Surrogate-model predictions

Calculations on Sr at a site normally held by Hf and one Lu atom in place of a host Hf atom side by side in HfO2 in Pca21 with ML-HSE06 (remark: shallow levels aren't counted) yield a ε(+1/0) above the valence band maximum of 0.58 eV.
Calculations on Y on the Si site adjacent to vanadium on the Si site in 4H-SiC in P6₃mc with surrogate HSE06 (remark: shallow levels aren't counted) yield a (+/0) CTL above the VBM of 0.36 eV.